compound  space group  method  hole mass [m_e]
Gd₂₂O₃₈Pb₃Rb₂  P2/m, #10  ML-DFT-r2SCAN  6.7
Br₆ClNb₃S  P3m1, #156  ML-r²SCAN+rVV10  8.0